VCuSF (P4/nmm) by ML-r2SCAN -> electron effective mass 1.77 m_e
C₈H₁₇B₁₀BrO (No. 4) by ML-r²SCAN+rVV10 -> electron effective mass 9.9 m_e
CsRb₂SrCl₅ (No. 71) by ML-r²SCAN+rVV10 -> electron effective mass 0.48 m_e
RbAgZn₂Cl₆ (No. 2) by ML-r²SCAN+rVV10 -> electron effective mass 0.44 m_e
BaNiAs₂O₇ (No. 14) by ML-r²SCAN+U -> electron effective mass 0.51 m_e
GdAlNb₂O₆ (No. 46) by ML-r2SCAN -> electron effective mass 2.9 m_e
Rb₆Sr₃CeSc₂S₁₂ (No. 2) by ML-r²SCAN+rVV10 -> electron effective mass 28 m_e
Bi(SeO₃)Cl (No. 62) by ML-r2SCAN -> electron effective mass 1.26 m_e
SrSmCuO₃Cl (No. 129) by ML-r2SCAN -> electron effective mass 1.06 m_e
C3H9SbF3P (P21/m) by ML-r²SCAN+rVV10 -> electron effective mass 1.71 m_e
Tl₂ZrO₃ (No. 62) by ML-r2SCAN -> electron effective mass 0.49 m_e
Na₅PaS₅ (No. 12) by ML-r²SCAN+rVV10 -> electron effective mass 15.8 m_e
Li₂SiF₆ (No. 150) by ML-r²SCAN+rVV10 -> electron effective mass 0.70 m_e
KCuHfSe₃ (No. 63) by ML-r2SCAN -> electron effective mass 0.66 m_e
Sr₄GeAs₄ (No. 218) by ML-r²SCAN+rVV10 -> electron effective mass 1.23 m_e
O₁₀H₁₀Br₂CdAl₂S₂ (No. 43) by ML-r²SCAN+rVV10 -> electron effective mass 0.53 m_e